# Output of a DFT surrogate for real and hypothetical materials

## KCdCrH6 (space group P-31c)
ML-r²SCAN+U results
distance to the next conduction band of its spin: 0.06 eV

## NaLiMoBr6 (space group P-31c)
ML-r²SCAN+U results
distance to the next conduction band of its spin: 0.07 eV

## Cs2ZnCoF6 (space group Fm-3m)
ML-r²SCAN+U results
distance to the next conduction band of its spin: 0.56 eV

## LaMn3Sc4O12 (space group Im-3)
ML-r²SCAN+U results
distance to the next conduction band of its spin: 0.00 eV